Ta [Im-3m], dilute Ti solute
functional: ML-r2SCAN
heat of solution from its element: 0.30 eV

B-terminated aluminium diboride-type ZrB$_{2}$(0001) covered by Pt(001)
functional: ML-r²SCAN+rVV10
remark: this method failed a lab check
work of separation: 5.13 J/m²

film of cubic CoSi$_{2}$(111) on tetragonal ZnP$_{2}$(001)
functional: ML-r²SCAN+rVV10
remark: this method failed a lab check
work of separation: 1.24 J/m²

tetragonal Ca$_{2}$ScBi$_{3}$Pd$_{8}$Pt [I-4m2]
functional: ML-r2SCAN
phonon-limited resistivity at 300 K: 28.2 μΩ cm